Estimates for ideal, clean interfaces

formula & method & remark & work of separation [J/m²] \\
\hline
Fe(110) grown on YFeO$_{3}$(100) & estimated r2SCAN+rVV10 & this method failed a lab check: work of separation & 1.81 \\
Fm-3m Al(110) on Fm-3m KBr(100) & estimated r2SCAN+rVV10 & this method failed a lab check: work of separation & 0.24 \\
BaAgSb(11$\bar{2}$0) grown on AlF$_{3}$(0001) & estimated r2SCAN+rVV10 & - & 0.85 \\
Zr$_{2}$InN(10$\bar{1}$0) grown on CuGaS$_{2}$(101) & estimated r2SCAN+rVV10 & this method failed a lab check: work of separation & 1.34 \\
Ag$_{3}$Sn(100) grown on HoHg(110) & estimated r2SCAN+rVV10 & - & 1.94 \\
RbLuO$_{2}$(0001) grown on CsCl(110) & estimated r2SCAN+rVV10 & - & 0.23 \\
Ni$_{3}$P(101) grown on Ta$_{3}$B$_{2}$(110) & estimated r2SCAN+rVV10 & - & 4.78 \\
Al(111) grown on Co$_{2}$B(211) & estimated r2SCAN+rVV10 & - & 3.85 \\
rock-salt NbN(100) grown on BaF$_{2}$(111) & estimated r2SCAN+rVV10 & this method failed a lab check: work of separation & 0.78 \\
P6/mmm YGa2 (11-20)/P4/mmm potassium tetrachloroplatinate (100) & estimated r2SCAN+rVV10 & this method failed a lab check: work of separation & 0.36 \\
LaCuOS(001) grown on InP(110) & estimated r2SCAN+rVV10 & - & 1.1 \\
K(110) grown on InN(10$\bar{1}$0) & estimated r2SCAN+rVV10 & this method failed a lab check: work of separation & 1.08 \\
film of Ta(110) on FeB-structured ZrSi(210) & estimated r2SCAN+rVV10 & this method has passed no lab check, and failed one on pairs that react & 3.74 \\
Ti$_{2}$O(10$\bar{1}$0) grown on Na$_{3}$As(10$\bar{1}$0) & estimated r2SCAN+rVV10 & this method failed a lab check: work of separation & 1.43 \\
Bi(0001) on GaPO4(01−12) (berlinite structure) & estimated r2SCAN+rVV10 & this method failed a lab check: a work of adhesion's change between two substrates & 0.27 \\
Cu$_{2}$HgSiTe$_{4}$(110) grown on BaBiO$_{3}$(111) & estimated r2SCAN+rVV10 & - & 0.71 \\
P6/mmm HfB2(10-11) on P42/mnm MgH2(110) & estimated r2SCAN+rVV10 & this method failed a lab check: work of separation & 1.63 \\
cubic CdS(110) grown on NbFeSb(100) & estimated r2SCAN+rVV10 & - & 1.52 \\
Nb(110) grown on LaCuO$_{3}$(11$\bar{2}$0) & estimated r2SCAN+rVV10 & - & 5.77 \\
P-3m1 MgI2(01-11) on P-3m1 SrZn2P2(10-11) & estimated r2SCAN+rVV10 & - & 0.55 \\
Im-3m Li(111) on Cmc21 Si2N2O(100) & estimated r2SCAN+rVV10 & this method failed a lab check: work of separation & 3.43 \\
CuAl$_{2}$(211) grown on Ir(110) & estimated r2SCAN+rVV10 & - & 5.47 \\
MnPt(001) grown on SrHg(111) & estimated r2SCAN+rVV10 & - & 2.21 \\
GeSb$_{2}$Te$_{4}$(0001) grown on ThCl$_{4}$(100) & estimated r2SCAN+rVV10 & - & 0.15 \\